The ML-estimated C44 characteristic of Cr0.5Ni0.5 is 177 GPa.
ML-estimated elastic constant C44 of V0.63Cr0.37 is 40 GPa at RT.